Estimated by a model fitted to DFT

| Formula | System | Functional | Remark | Transition level below conduction band (-4/-6) [eV] |
|---|---|---|---|---|
| monoclinic HfO2 | C on Hf's site next to Sn on Hf's site | estimated HSE06 | shallow levels aren't counted | 0.22 |